ML-r²SCAN+U gives Rb4CoNiF11 in P-1 a vibrational energy at 0 K of 45.5 meV atom⁻¹.

ML-r²SCAN gives Nb5NiPd4 in P4/mmm an average acoustic velocity of 3.05 km s⁻¹.

ML-r²SCAN gives rhombohedral Sr2Sb5O9 in No. 166 an unscreened Drude plasma energy of 1.47 eV.

ML-r²SCAN+U+rVV10 predicts that Ni5SiO7 in C2/m has a stiffness matrix element C13 of 133 GPa.

ML-r²SCAN gives tetragonal PdNi4Cu2Co4Al in No. 123 an estimated band-gap energy (incl. SOC) of 0.01 eV.

ML-r²SCAN gives cubic Ir6Lu3Si2 in No. 229 a Pugh's ductility index (B/G) of 2.00.

ML-r²SCAN gives monoclinic Ca17Y2C2 in No. 12 a resistivity–mean free path product along the worst axis of 45.8 ×10⁻¹⁶ Ω m².

ML-r²SCAN+rVV10 gives monoclinic In2SbF8 in No. 12 a stiffness matrix element C12 of 34 GPa.

ML-r²SCAN+rVV10 gives amorphous aluminum boron oxide (Al0.84B0.16O1.5) (remark: a learned potential made the glass) an average cation CN of 4.40.

ML-r²SCAN+rVV10 with HSE06 band edges predicts that a PaIr3(110) [Pm-3m]/ZnF2(110) [P4_2/mnm] stack, coincidence cell 2 (remark: this method failed a lab check) has a φ_Bp of 4.85 eV.

ML-r²SCAN predicts that tetragonal Au5NbCr4 in No. 123 has a DOS at the Fermi level of 0.464 per eV per atom.

ML-r²SCAN predicts that Sr2Ir4GaCo3 in P-4m2 has a lowest bare plasma energy over all polarisations of 1.45 eV.

ML-r²SCAN predicts that Ca2ZrIr4Co3 in P-4m2 has a luminous transmittance of a 10 nm thick film of 19.9 %.

ML-r²SCAN gives YScIr in P-62m an estimated band-gap energy (incl. SOC) of 0.00 eV.

ML-r²SCAN gives NaCrTiO4 in Cm a separation of the two highest valence bands in the VBM spin channel of 0.106 eV.

ML-GGA-PBEsol gives tetragonal Mg7Ag16SO32 in No. 82 a net spin moment of 0.001 μB/atom.

ML-HSE gives Si incorporated on the vanadium sublattice in monoclinic VNaO2F2 in No. 4 (remark: further charges may be stable) an E_CBM - E(0/1−) of 1.09 eV.

ML-r²SCAN+U gives monoclinic MnCoAg2O4 in No. 10 a maximum spin moment within an atomic sphere of 2.85 Bohr magnetons.

ML-r²SCAN gives orthorhombic AuPtGa5Zn4MgBa2 in No. 63 an interband imaginary permittivity ε″ at 5 eV of 5.09.

ML-r²SCAN gives Ba2Mg3Sn in R-3m a resistivity–mean free path product along the best axis of 21.6 ×10⁻¹⁶ Ω m².

ML-r²SCAN gives hexagonal Ga3ScC3 in No. 194 a shear wave velocity of 4.85 km s⁻¹.

ML-r²SCAN gives tetragonal ZnNi2Zr in No. 123 a shear wave velocity of 2.18 km s⁻¹.

ML-r²SCAN gives hexagonal BePt5Mg3 in No. 189 an interband imaginary permittivity ε″ at 5 eV of 5.85.

ML-r²SCAN predicts that Au4MgIr5 in P4/mmm has an interband imaginary permittivity ε″ at 5 eV of 5.86.